Machine-learning estimates, not calculations

the hexagonal Tm(10-10)/tetragonal MoO2(100) interface was studied in surrogate r2SCAN+rVV10, where its work of separation equals 4.22 J m-2.
Within surrogate r2SCAN+rVV10, P6322 BaAl2O4(0001) on Pna21 BeSiN2(010) is found to have a work of separation of 2.92 J m-2.
Within surrogate r2SCAN+rVV10, the triclinic HfZrO4(001) [baddeleyite (001)]/NaCl-type NaI(100) interface is found to have a work of separation of 0.4 J m-2.
the rhombohedral SnSb2Te4(0001)/orthorhombic La3TaO7(110) interface was studied in surrogate r2SCAN+rVV10, where its work of separation equals 0.41 J m-2.
the hexagonal TiB2(10-11)/orthorhombic NiSi(111) interface was studied in surrogate r2SCAN+rVV10, where its work of separation equals 3.71 J m-2.
Within surrogate r2SCAN+rVV10, the cubic HoTe(100)/tetragonal Ta2B(211) interface is found to have a work of separation of 2.21 J m-2.
Within surrogate r2SCAN+rVV10, the tetragonal Ba2ZnN2(001)/hexagonal LiO(10-12) interface is found to have a work of separation of 1.31 J m-2.
Within surrogate r2SCAN+rVV10, the tetragonal Sn(110)/hexagonal BaAgP(10-12) interface (remark: this method failed a lab check: work of separation) is found to have a work of separation of 1.19 J m-2.
the trigonal Er2O2Se(0001)/cubic BaS(100) interface was studied in surrogate r2SCAN+rVV10, where its work of separation equals 0.52 J m-2.
Within surrogate r2SCAN+rVV10, the A15 Cr3Si(100)/NaCl-type PaAs(100) interface is found to have a work of separation of 3.07 J m-2.
the CuZn(110)/HfSi2(111) interface was studied in surrogate r2SCAN+rVV10 (remark: this method has passed no lab check, and failed one on pairs that react), where its work of separation equals 2.57 J m-2.
Within surrogate r2SCAN+rVV10, the cubic TaC(100)/tetragonal Ta2Si(211) interface is found to have a work of separation of 2.93 J m-2.